LiIn$_4$GeBi$_3$ [P-43m] by ML-HSE06 => predicted band gap 0.0 eV
RhIrSb$_2$Se$_2$ [P2$_1$] by ML-HSE06 => predicted band gap 1.3 eV
caesium fluoride (CsF) [Fm-3m] by ML-GW (G0W0 from r²SCAN) => predicted band gap 9.5 eV
HfSnGeO$_6$ [Pna2$_1$] by ML-HSE06 => predicted band gap 4.6 eV
Ca$_2$ScMoO$_6$ [C2/m] by ML-HSE06 => predicted band gap 1.4 eV
Mg$_2$TaAsO$_6$ [P2$_1$/m] by ML-HSE06 => predicted band gap 4.0 eV
Ti6Hg9Se7O14 [P2/m] by ML-GW (G0W0 from r²SCAN) => predicted band gap 1.8 eV
Rb4NpVF14 [Immm] by ML-HSE06 => predicted band gap 2.7 eV
Lu$_3$SnOS [P2$_1$/m] by ML-HSE06 => predicted band gap 0.0 eV
La$_3$NiInS$_7$ [P6$_3$] by ML-HSE06 => predicted band gap 3.0 eV
CoGaS$_2$ [I-42d] by ML-HSE06 => predicted band gap 2.5 eV
ordered Sc$_9$As$_2$PSe$_{1.5}$S$_{4.5}$ [P-3m1] by ML-HSE06 => predicted band gap 0.0 eV
Rb$_2$BeTeO [P2$_1$/m] by ML-HSE06 => predicted band gap 3.4 eV
ScPtNbO$_6$ [P4$_2$nm] by ML-HSE06 => predicted band gap 2.6 eV
Li3PaS4 [P2/c] by ML-HSE06 => predicted band gap 2.8 eV
AgNiF3 [R-3c] by ML-HSE06 => predicted band gap 3.9 eV